# ML estimates for real and hypothetical materials

a-Co<sub>82</sub>Zr<sub>13</sub>Ga<sub>5</sub> (at.%)
functional: ML-DFT-r2SCAN
remark: a learned potential made the glass
gravimetric density: 8.48 g/cc

melt-quenched amorphous P<sub>22</sub>Te<sub>24</sub>Se<sub>54</sub> (at.%)
functional: ML-r²SCAN+rVV10
remark: a learned potential made the glass
gravimetric density: 4.36 g/cc